Estimated by a model fitted to DFT

Q: What does ML-r2SCAN+rVV10 give for a K2Se (111) (Fm-3m)/ZnS (110) (F-43m) junction?
A: The W_sep is 0.26 J/m^2.

Task: estimate the ML-r2SCAN+rVV10 result for Pm-3m ZrRh3(110) on P21/c Ca3WO6(10-1) (remark: this method failed a lab check: work of separation).
Answer: W_sep 2.1 J/m^2

Task: estimate the ML-r2SCAN+rVV10 result for TiAl(101) on ZrO2(110) (polar orthorhombic hafnia structure) (remark: this method failed a lab check: a work of adhesion's change between two substrates).
Answer: W_sep 2.02 J/m^2

Task: estimate the ML-r2SCAN+rVV10 result for P63/mmc Tm(10-10) on Cmcm YSi(010).
Answer: W_sep 2 J/m^2

Task: estimate the ML-r2SCAN+rVV10 result for a Nb4N5 (001) (I4/m)/HfH2 (112) (I4/mmm) junction.
Answer: W_sep 2.84 J/m^2

Task: estimate the ML-r2SCAN+rVV10 result for P4132 Mo3Al2C(100) on Pm-3m RbCaF3(100) (remark: this method failed a lab check: work of separation).
Answer: W_sep 1.12 J/m^2

Task: estimate the ML-r2SCAN+rVV10 result for the Ce (111)/Mo-terminated Mo3Si (110) interface (remark: this method has passed no lab check, and failed one on pairs that react).
Answer: W_sep 3.76 J/m^2

Q: What does ML-r2SCAN+rVV10 give for a Ta2Te3 (20-1) (C2/m)/SrZn2P2 (0001) (P-3m1) junction (remark: this method failed a lab check: work of separation)?
A: The W_sep is 0.4 J/m^2.

Q: What does ML-r2SCAN+rVV10 give for a Ta3AlC2 (0001) (P63/mmc)/ScTe (10-10) (P63/mmc) junction?
A: The W_sep is 1.6 J/m^2.

Task: estimate the ML-r2SCAN+rVV10 result for Ag(111) on CaTiO3(001) (orthorhombic perovskite structure) (remark: this method failed a lab check: a work of adhesion's change between two substrates).
Answer: W_sep 0.69 J/m^2

Task: estimate the ML-r2SCAN+rVV10 result for a ZrH2 (101) (I4/mmm)/RuAl (110) (Pm-3m) junction.
Answer: W_sep 3.43 J/m^2

Task: estimate the ML-r2SCAN+rVV10 result for the Ni (111)/Bi2O3 (010) interface (remark: this method failed a lab check: a work of adhesion's change between two substrates).
Answer: W_sep 1.26 J/m^2

Q: What does ML-r2SCAN+rVV10 give for Fm-3m La(111) on P63/mmc Li3P(0001) (remark: this method failed a lab check: work of separation)?
A: The W_sep is 1.01 J/m^2.

Task: estimate the ML-r2SCAN+rVV10 result for a Tm2O2S (0001) (P-3m1)/YVO4 (100) (I41/amd) junction.
Answer: W_sep 0.94 J/m^2

Task: estimate the ML-r2SCAN+rVV10 result for Fm-3m CaF2(110) on Fm-3m Mg2Si(111).
Answer: W_sep 0.94 J/m^2

Q: What does ML-r2SCAN+rVV10 give for a Ba2BiSbO6 (10-11) (R-3)/CsAu (110) (Pm-3m) junction?
A: The W_sep is 0.68 J/m^2.